Estimates from a network trained on simulations for real and hypothetical materials (not simulated directly)

- MnF2 [P42/mnm], (101) surface, from the bulk band edges: ML-DFT-HSE06 electron affinity 2.33 eV
- sodium yttrium sulfide [No. 166]: ML-DFT-r2SCAN hole Frohlich coupling 2.36
- Hg3In6Y2Se15 [No. 229]: ML-DFT-r2SCAN r2SCAN gap without the coupling 0.64 eV
- GaZrRb6Br7Cl4 [No. 2]: ML-r2SCAN+rVV10 shifted to the HSE06 gap efficiency of an ideal solar cell 0.5 μm thick by direct absorption 1.1 %